These calculated values have been blurred a little, so none is exact

## monoclinic HfO2, S occupying one O site adjacent to the S-on-O substitution
approximate HSE06 results
remark: S_O–S_O(+6) may not be converged; the host may rearrange around S_O–S_O(+6); a level of S_O–S_O may be missing
+6/+4 thermodynamic level (from VBM): 1.55 eV